Surrogate-model predictions

[ML-HSE06] β-Ga2O3, nearest-neighbour configuration of O at an interstitial site and one N atom in an interstitial position (remark: shallow levels aren't counted): 0/-1 charge-state transition energy above the VBM = 2.66 eV
[surrogate HSE06] monoclinic HfO2, K-on-Hf substitution adjacent to a single H interstitial (remark: shallow levels aren't counted): -2/-4 ionization level above the VBM = 4.7 eV
[ML-HSE06] wurtzite GaN [P63mc], Na occupying one Ga site in the first coordination shell of substitutional O on the N site (remark: shallow levels aren't counted): ε(0/-1) above the valence band maximum = 0.69 eV
[ML-HSE06] alpha-Al2O3, La_Al substitutional defect as a nearest neighbour of O occupying one Al site (remark: shallow levels aren't counted): 0/-1 level, VBM-referenced = 3.82 eV